# Machine-learning estimates for known or invented materials (not simulated directly)

Cu4Hf3O8 [P4332] / ML-r²SCAN+rVV10 / formation energy from the elements: -2.4 eV/atom
BeIn2S4 [#62] / ML-r²SCAN+rVV10 / formation energy from the elements: -0.9 eV/atom